Approximate values: calculated results with some random noise added.

The approximate HSE06 number for the interface segregation energy E_seg with respect to bulk Ge of P substituting for Ge or Si at the Ge/Si(111) heterointerface (1.95×10¹⁴ atoms/cm²) is about -0.3 eV.
In approximate r2SCAN, the migration energy for two-dimensional diffusion in the (0 0 1) plane associated with Si_{i} migration in bulk 2H-WSe2 (q = 0) is about 1.43 eV.
In this work, the valence band offset (WTeS relative to Mo0.5W0.5S2) for a MoxW1−xS2 (x = 0.5)/WTeS van der Waals heterostructure (remark: this method failed a lab check: barrier for holes) at the approximate r²SCAN+rVV10 with HSE06 band edges level is about 0.1 eV.
For the E(1-/0) - E_VBM for the Mg_{Hf}–In_{Hf} complex in monoclinic HfO2 (remark: the host may rearrange around In_Hf–Mg_Hf(0)), the approximate HSE06 value is about 1.3 eV.
